Values estimated by a neural network for real and hypothetical materials.

We ran ML-r²SCAN+U on Ba4Pu3O10 [R3] and found that its hole mass is 11.0 m_e.
We ran ML-r2SCAN on La2CrPbSeO9 [P-1] and found that its hole mass is 9.8 m_e.
We ran ML-r²SCAN+rVV10 on ordered KBr0.625I0.375 [R-3m] and found that its hole mass is 2.82 m_e.
We ran ML-r2SCAN on CsZn2Ta3O10 [P4/mmm] and found that its hole mass is 2.55 m_e.